These calculated values have been blurred a little, so none is exact

c-Si, complex of substitutional S and substitutional N; approximate HSE06; association energy (energy cost of separating the pair) for EF at the VBM: 1.9 eV